- Fr₃OsO₄ (I4/mmm), N-on-O substitution (N_O): ML-r2SCAN with HSE06 band edges (remark: further charges may be stable) donor level (+/0) above Ev 0.52 eV
- WSe₂ (tungsten diselenide) (P6₃/mmc), Au-on-Se substitution (Au_Se): ML-DD-RSH-CAM (remark: further charges may be stable) donor level (+/0) above Ev 0.16 eV
- RuIn3 (P42/mnm), Ge on In's site: ML-DD-RSH-CAM (remark: further charges may be stable) donor level (+/0) above Ev 0.47 eV
- Ca₂SiS₄ (calcium thiosilicate) (Pnma), vanadium-on-Ca substitution: ML-DFT-HSE06 (remark: further charges may be stable) donor level (+/0) above Ev 1.28 eV
- Ba2CaBi2 (Cmc21), Dy on Ba's site: ML-DFT-HSE06 (remark: further charges may be stable; 4f levels left out) donor level (+/0) above Ev 1.40 eV
- Cu2ScGaO4 (P-3m1), Er on Cu's site: ML-DFT-HSE06 (remark: further charges may be stable; 4f levels left out) donor level (+/0) above Ev 2.48 eV
- MgSiP₂ (magnesium silicon phosphide) (Pna2₁), Tb-on-Mg substitution (Tb_Mg): ML-r2SCAN with HSE06 band edges (remark: further charges may be stable; 4f levels left out) donor level (+/0) above Ev 2.15 eV
- Zr₆TiPtO₁₆ (P4₃2₁2), Al-on-Ti substitution (Al_Ti): ML-r2SCAN with HSE06 band edges (remark: further charges may be stable) donor level (+/0) above Ev 0.71 eV
- ScVO₄ (scandium vanadate) (Cmcm), O self-interstitial (Oᵢ): ML-r2SCAN with HSE06 band edges (remark: further charges may be stable) donor level (+/0) above Ev 1.75 eV
- Sr₂Sn (Pnma), Dy-on-Sr substitution (Dy_Sr): ML-r2SCAN with HSE06 band edges (remark: further charges may be stable; 4f levels left out) donor level (+/0) above Ev 0.60 eV
- AgScO2 (R-3m), Cl on O's site: ML-r2SCAN with HSE06 band edges (remark: further charges may be stable) donor level (+/0) above Ev 3.05 eV
- Ni₂Y₂O₅ (C2/m), Zr-on-Y substitution (Zr_Y): ML-DD-RSH-CAM (remark: further charges may be stable) donor level (+/0) above Ev 4.31 eV